Estimates for ideal, clean interfaces

crystal, theory, remark, interface separation energy [J/m^2]
NaMgF3 (001) on Si3Ge (112) [diamond structure (110)], estimated r²SCAN+rVV10, -, 0.96
Pm-3m NdCd(110) on Pm-3m TiRu(111), estimated r²SCAN+rVV10, -, 3.37
ThN (100) on NaF (100), estimated r²SCAN+rVV10, this method failed a lab check: work of separation, 0.52
CuAu3 (100) on Ta (110), estimated r²SCAN+rVV10, -, 4.47